Estimated by a model fitted to DFT

P6/mmm ScB2(10-11)/Cmcm Fe3Al2Si4(001) by surrogate r2SCAN+rVV10 -> ideal work of separation (W_sep) 3.64 J m⁻²
I4/mmm NbGa3(101)/Fm-3m HfC(100) by surrogate r2SCAN+rVV10 -> ideal work of separation (W_sep) 2.19 J m⁻²
P6_3/mmc Al5C3N(0001)/Cccm SrGa2Te4(010) by surrogate r2SCAN+rVV10 -> ideal work of separation (W_sep) 0.41 J m⁻²
Pnma PtSi(011) on R-3m MgAl2Se4(0001) by surrogate r2SCAN+rVV10 (remark: this method failed a lab check: work of separation) -> ideal work of separation (W_sep) 0.33 J m⁻²
P-3m1 CaMg2As2(0001)/F-43m InAs(111)A by surrogate r2SCAN+rVV10 -> ideal work of separation (W_sep) 0.78 J m⁻²
Cmcm YSi(001)/P4/mmm Sr2Nb5O9(001) by surrogate r2SCAN+rVV10 -> ideal work of separation (W_sep) 1.37 J m⁻²
Os(0001)–Nb-terminated aluminium diboride-structured NbB2(0001) interface by surrogate r2SCAN+rVV10 (remark: this method has passed no lab check, and failed one on pairs that react) -> separation work 6.17 J m⁻²
R-3m Bi2Te2S(0001) on Fm-3m PbSe(100) by surrogate r2SCAN+rVV10 -> ideal work of separation (W_sep) 0.32 J m⁻²
C2/m Sr2Ru3O10(10-1) on Fd-3m Si(100) by surrogate r2SCAN+rVV10 (remark: this method failed a lab check: work of separation) -> ideal work of separation (W_sep) 3.77 J m⁻²
P4_2/mnm MoO2(001)/P6/mmm TaB2(10-12) by surrogate r2SCAN+rVV10 -> ideal work of separation (W_sep) 2.62 J m⁻²
R-3m RbYS2(0001)/P6_3mc InN(0001)A by surrogate r2SCAN+rVV10 -> ideal work of separation (W_sep) 0.28 J m⁻²
P4/mmm NbIr(101) on P4mm PbTiO3(100) by surrogate r2SCAN+rVV10 (remark: this method failed a lab check: work of separation) -> ideal work of separation (W_sep) 2.15 J m⁻²
Sn(100)–Sn-terminated orthorhombic perovskite-structured CaSnO3(010) interface by surrogate r2SCAN+rVV10 (remark: this method failed a lab check: a work of adhesion's change between two substrates) -> separation work 1.15 J m⁻²
Pm-3m Ti3AlN(100)/Pbam PbZrO3(001) by surrogate r2SCAN+rVV10 (remark: this method failed a lab check: work of separation) -> ideal work of separation (W_sep) 2.97 J m⁻²
Fm-3m Co2MnSi(111)/R-3m KYS2(0001) by surrogate r2SCAN+rVV10 (remark: this method failed a lab check: work of separation) -> ideal work of separation (W_sep) 0.47 J m⁻²
P4/mmm MnPt(101) on P42/mnm ZnF2(101) by surrogate r2SCAN+rVV10 (remark: this method failed a lab check: work of separation) -> ideal work of separation (W_sep) 1.27 J m⁻²
P4/mbm Ta3B2(100)/P4_32_12 ZnP2(001) by surrogate r2SCAN+rVV10 (remark: this method failed a lab check: work of separation) -> ideal work of separation (W_sep) 2.46 J m⁻²
Pm-3m ThRh3(100)/P6/mmm TiB2(10-11) by surrogate r2SCAN+rVV10 -> ideal work of separation (W_sep) 5.13 J m⁻²
P6_3/mmc PdTe(10-10)/F-43m AlAs(100) by surrogate r2SCAN+rVV10 (remark: this method failed a lab check: work of separation) -> ideal work of separation (W_sep) 1.52 J m⁻²
Fd-3m LaMg2(111)/P6_3/mmc Ti(0001) by surrogate r2SCAN+rVV10 -> ideal work of separation (W_sep) 2.58 J m⁻²
Fd-3m La2Zr2O7(110)/Pnma YF3(101) by surrogate r2SCAN+rVV10 -> ideal work of separation (W_sep) 0.69 J m⁻²
Pnma SrNbO3(101)/Fm-3m Co2MnSn(100) by surrogate r2SCAN+rVV10 -> ideal work of separation (W_sep) 3.51 J m⁻²
P-6m2 WC(10-10) on P21/c Bi2O3(010) by surrogate r2SCAN+rVV10 (remark: this method failed a lab check: work of separation) -> ideal work of separation (W_sep) 0.92 J m⁻²
Pm-3m LaPd3(110)/P6_3mc MoN(10-10) by surrogate r2SCAN+rVV10 -> ideal work of separation (W_sep) 2.9 J m⁻²
I4/mmm Cs2HgO2(110)/P4_2/mnm GeO2(110) by surrogate r2SCAN+rVV10 -> ideal work of separation (W_sep) 0.61 J m⁻²
Fm-3m Ir(110)/I4/mmm VNi3(001) by surrogate r2SCAN+rVV10 -> ideal work of separation (W_sep) 5.86 J m⁻²
Ta(110)–TiO2(101) (rutile type) interface by surrogate r2SCAN+rVV10 (remark: this method failed a lab check: a work of adhesion's change between two substrates) -> separation work 2.84 J m⁻²
Fm-3m NiSi2(110)/Fm-3m Ir(100) by surrogate r2SCAN+rVV10 -> ideal work of separation (W_sep) 4.74 J m⁻²
R-3m Bi(01-12) on Fm-3m BaF2(111) by surrogate r2SCAN+rVV10 (remark: this method failed a lab check: work of separation) -> ideal work of separation (W_sep) 0.2 J m⁻²
Fm-3m Ac(100)/Cmcm VB(010) by surrogate r2SCAN+rVV10 -> ideal work of separation (W_sep) 2.37 J m⁻²
P4_2/n Zr3Ge(100)/Fd-3m HfW2(100) by surrogate r2SCAN+rVV10 -> ideal work of separation (W_sep) 4.78 J m⁻²
Fm-3m HfB12(100)/Fm-3m LiBr(100) by surrogate r2SCAN+rVV10 (remark: this method failed a lab check: work of separation) -> ideal work of separation (W_sep) 0.64 J m⁻²